Surrogate-model predictions

Within surrogate HSE06, one C atom in place of a host O atom and a single Co interstitial side by side in o-HfO2 [Pca21] is found to have a binding energy (positive if they attract) (C_O(-2) + Co_i(0) → C_O–Co_i(-2)) of 0.69 eV. Within ML-estimated HSE06, a vacancy of Si next to interstitial K in 4H-SiC is found to have a binding energy, neutral complex from neutral partners of 3.84 eV.